Estimated by a model fitted to DFT

ZrHfO4 (space group Pc), V_Hf-V_Zr complex, ordered alloy structure; ML-predicted hybrid DFT (HSE06) (remark: shallow levels aren't counted); trap level Et − Ev (0/−1): 1.46 eV
m-HfO2, Cu_i-F_i complex; estimated hybrid DFT (HSE06) (remark: shallow levels aren't counted); trap level Et − Ev (+1/0): 2.62 eV